Machine-learning estimates, not calculations

When the Sr-ended SrVO₃(001)/Ba(110) interface is calculated with ML-r2SCAN+rVV10 (remark: this method has passed no lab check, and failed one on pairs that react), the interface separation energy is 0.8 J/m^2.
When a cubic LaPd₃(100)/hexagonal NdGa₂(101̄2) stack is calculated with ML-r2SCAN+rVV10, the work of separation per unit area is 3.5 J/m^2.
We ran ML-r2SCAN+rVV10 on a tetragonal Zr₃Te(110)/tetragonal TiAl(001) stack and found that its work of separation per unit area is 4 J/m^2.
When a CsCl-type SmRh(111)/hexagonal TaSi₂(0001) stack is calculated with ML-r2SCAN+rVV10, the work of separation per unit area is 3.9 J/m^2.
When Fm-3m NdTe(100) on Pm-3m BaSnO3(100) is calculated with ML-r2SCAN+rVV10 (remark: this method failed a lab check: work of separation), the work of separation per unit area is 2 J/m^2.
We ran ML-r2SCAN+rVV10 on Fm-3m Al(111) on I41/amd Mo2N(001) and found that its work of separation per unit area is 2.8 J/m^2.
We ran ML-r2SCAN+rVV10 on a MoSi2-type TaNi₂(001)/cubic HoTl(100) stack and found that its work of separation per unit area is 3.7 J/m^2.
We ran ML-r2SCAN+rVV10 on a rhombohedral Ga₂O₃(011̄2)/rhombohedral LaAlO₃(112̄0) stack and found that its work of separation per unit area is 1.3 J/m^2.